Output of a DFT surrogate for possibly hypothetical materials (not calculations):

Br$_{6}$Cl$_{11}$Cr$_{3}$W$_{2}$ (C2/m) by ML-r²SCAN+U+rVV10 → conduction-band effective mass 6.5 mₑ
spinel GeNi$_{2}$O$_{4}$, Ge–Ni antisite pair, charge: 0 by ML-DFT-r2SCAN → site-exchange energy for two neighboring atoms 2.62 eV